| formula | space group | method | estimated band gap [eV] |
|---|---|---|---|
| AlW3Te6 | Imm2 | ML-hybrid DFT (HSE06) | 1.06 |
| monoclinic Cs<sub>2</sub>BeHfO<sub>4</sub> | P2<sub>1</sub> | ML-hybrid DFT (HSE06) | 5.46 |
| monoclinic CaLaMnCrO<sub>6</sub> | Pc | ML-hybrid DFT (HSE06) | 2.75 |
| SrCu2GeSe4 | Ama2 | an ML model of an optimally tuned hybrid with spin-orbit coupling | 1.93 |
| rhombohedral Au<sub>2</sub>SeBr<sub>6</sub> | R-3 | ML-hybrid DFT (HSE06) | 1.91 |
| Li4ZrSn2Te2Se4 | P-3m1 | ML-G0W0 with spin-orbit coupling | 0.75 |
| Fr2CdI4 | P21/m | ML-hybrid DFT (HSE06) | 3.71 |
| orthorhombic TlCa<sub>2</sub>Cl<sub>5</sub> | Pba2 | ML-hybrid DFT (HSE06) | 5.40 |
| tetragonal Mg<sub>3</sub>Hg<sub>2</sub>Te<sub>5</sub> | I-4m2 | ML-hybrid DFT (HSE06) | 1.45 |
| TiCr4As4 | I4/m | ML-hybrid DFT (HSE06) | 0.00 |
| rhombohedral Ge<sub>4</sub>TeSe<sub>3</sub>O<sub>8</sub> | R3m | ML-hybrid DFT (HSE06) | 2.04 |
| monoclinic LaAs<sub>2</sub> | P2<sub>1</sub>/c | ML-hybrid DFT (HSE06) | 0.32 |